Estimates, from a fitted model

For each compound: ML-estimated band gap [electron volts]; ML-estimated atomic volume Ω [Å³ per atom]
erbium strontium zinc oxide Er$_{2}$SrZnO$_{5}$, 4.76 13.03
GdLu$_{4}$ZnAsS$_{7}$, 1.99 22.1
lithium gallium aluminum telluride LiGa$_{0.5}$Al$_{0.5}$Te$_{2}$, 2.27 29.1
Zn0.92Co0.08F2, 6.59 11.58
V0.06Zn2.94MgS4, 3.68 20.4
Ge3Ir2Se3, 0.74 19.42
zinc manganese aluminum oxide ZnMnAl$_{4}$O$_{8}$, 5.21 9.88
Ca2NI, 2.86 22.8